Surrogate-model predictions

* tetrairon nitride (111) (Pm$\bar{3}$m) on an yttrium dihydride (111) (Fm$\bar{3}$m) substrate: ML-r2SCAN+rVV10 work per unit area to separate the interface into two free surfaces 2.1 J/m²
* LuMg (110) (Pm$\bar{3}$m) on an yttrium disilicide (10$\bar{1}$1) (P6/mmm) substrate: ML-r2SCAN+rVV10 work per unit area to separate the interface into two free surfaces 2.3 J/m²
* Pnma Co2Si(101) on P-421m BaSe3(100): ML-r2SCAN+rVV10 (remark: this method failed a lab check: work of separation) work per unit area to separate the interface into two free surfaces 2.3 J/m²
* PaAs$_{2}$ (001) (P4/nmm) on a scandium digermanide (021) (Cmcm) substrate: ML-r2SCAN+rVV10 work per unit area to separate the interface into two free surfaces 1.4 J/m²
* niobium diselenide (0001) (P6$_{3}$/mmc) on an InSiTe$_{3}$ (0001) (P$\bar{3}$1m) substrate: ML-r2SCAN+rVV10 (remark: this method failed a lab check: work of separation) work per unit area to separate the interface into two free surfaces 0.3 J/m²
* LuMg (110) (Pm$\bar{3}$m) on a titanium nitride (100) (Fm$\bar{3}$m) substrate: ML-r2SCAN+rVV10 work per unit area to separate the interface into two free surfaces 2.1 J/m²
* I-42d CuInS2(101) on F-43m AlAs(110): ML-r2SCAN+rVV10 work per unit area to separate the interface into two free surfaces 0.9 J/m²
* cobalt aluminide (110)/divanadium carbide (111) interface: ML-r2SCAN+rVV10 (remark: this method has passed no lab check, and failed one on pairs that react) reversible work per unit area to separate the interface into two free surfaces 3.4 J/m²
* titanium (10$\bar{1}$1) (P6$_{3}$/mmc) on a potassium hexachloroplatinate (111) (Fm$\bar{3}$m) substrate: ML-r2SCAN+rVV10 (remark: this method failed a lab check: work of separation) work per unit area to separate the interface into two free surfaces 2.3 J/m²
* FeAl$_{3}$Si$_{2}$ (001) (Pbcn) on a zirconium carbide (100) (Fm$\bar{3}$m) substrate: ML-r2SCAN+rVV10 work per unit area to separate the interface into two free surfaces 2.4 J/m²
* palladium (111)/nickel monosilicide (111) interface: ML-r2SCAN+rVV10 (remark: this method has passed no lab check, and failed one on pairs that react) reversible work per unit area to separate the interface into two free surfaces 4 J/m²
* Pt$_{2}$B (0001) (P6$_{3}$/mmc) on a SrBi$_{2}$O$_{4}$ (100) (C2/m) substrate: ML-r2SCAN+rVV10 (remark: this method failed a lab check: work of separation) work per unit area to separate the interface into two free surfaces 0.7 J/m²